Sc₇TaC₈ in No. 225 by ML-r²SCAN → orientation-averaged linear expansion coefficient α(300 K) 7.2 ppm/°C
Zn₄Cr₆Ni₁₂C₃ in No. 123 by ML-r²SCAN, quasi-harmonic to first order → mean linear thermal expansion coefficient at 300 K from r2SCAN 10.9 ppm/°C
ZrGe4Te5Pd3 in P63/mmc by ML-r²SCAN, quasi-harmonic to first order → mean linear thermal expansion coefficient at 300 K from r2SCAN 13.2 ppm/°C
Hf₂AlSi₂ in No. 127 by ML-r²SCAN, quasi-harmonic to first order → mean linear thermal expansion coefficient at 300 K from r2SCAN 9.4 ppm/°C